We used a machine-learned model to estimate what the named method would give for every value below; these are not calculations or measurements. Some random noise has been added.

Note that the ML-predicted r2SCAN interfacial segregation energy (energy at the preferred interface site, taking the semiconductor interior as zero) for Ga occupying one Si site at an interface site in the Yb/SiGe(001) stack (remark: an idealized interface) is -1.0 eV.
For the Ca (fcc)/Si(110) heterointerface hosting substitutional S on the Si site (remark: an idealized interface), the minimum segregation energy (interface minus semiconductor interior, at the most favourable site) expected from ML-predicted r2SCAN is -2.8 eV.
Using ML-predicted r2SCAN, we find that the bulk-to-interface transfer energy (dopant energy at the best interface site minus that in the semiconductor) for substitutional C placed at the Mo (bcc)-on-Si(001) interface (remark: an idealized interface) is -0.3 eV.
The ML-predicted r2SCAN value of the solute segregation energy (energy with the dopant at its preferred interface site less that with it in the semiconductor) for Be on a host lattice site where Hf5Si3 meets Ge(110) (remark: an idealized interface) is -0.9 eV.
This section concerns TaB on Si(110) with substitutional Te at the interface (remark: an idealized interface), whose interfacial dopant segregation energy in ML-predicted r2SCAN is about -2.0 eV.
We consider the N_Si substitutional defect located at the Si(110)/Ni2Ge boundary (remark: an idealized interface), for which the ML-predicted r2SCAN interfacial segregation energy (energy at the preferred interface site, taking the semiconductor interior as zero) is -2.2 eV.
The entry for the Y5Ge3 (Mn5Si3 type)/Si(111) heterointerface hosting substitutional N (remark: an idealized interface) records the ML-predicted r2SCAN interfacial segregation energy (energy at the preferred interface site, taking the semiconductor interior as zero) as -2.80 eV.
We consider an interstitial Ni atom at the boundary between Si(110) and a film of PdSi (remark: an idealized interface), for which the ML-predicted r2SCAN interfacial segregation energy is about -1.6 eV.
ML-predicted r2SCAN | a single C interstitial at the plane of contact between Ni3Sb and Si(001) (remark: an idealized interface) | interfacial dopant segregation energy | -2.2 eV
Property: interfacial segregation energy (energy at the preferred interface site, taking the semiconductor interior as zero); system: N on a host lattice site at the buried interface of Mo2C (ζ-Fe2N type)-covered SiGe(001) (remark: an idealized interface); ML-predicted r2SCAN value: -3.17 eV.
The ML-predicted r2SCAN result for the energy of segregation (dopant at the optimal interface site minus dopant in the semiconductor) of an extra Al atom between lattice sites at the interface of Ge(001) with an overlayer of V3Si (remark: an idealized interface) is -3.1 eV.
For a substitutional Ge atom sitting between the Os film and the Si(111) surface (remark: an idealized interface), ML-predicted r2SCAN gives the segregation energy (minimum dopant energy over interface sites minus its energy within the semiconductor) as -0.1 eV.
Q: What is the ML-predicted r2SCAN bulk-to-interface segregation energy for S on a host lattice site placed at the NiSi2-on-Ge(110) interface (remark: an idealized interface)? A: -2.0 eV.
[ML-predicted r2SCAN] The dopant segregation energy (best interface site relative to the semiconductor interior, negative if the interface is preferred) for the As_Si substitutional defect at the Si(110) face beneath a layer of Sb (remark: an idealized interface) is -0.6 eV.
This section concerns the FeGe/Ge(110) heterointerface hosting Mg at a site normally held by Ge (remark: an idealized interface), whose best-site segregation energy in ML-predicted r2SCAN is -1.94 eV.
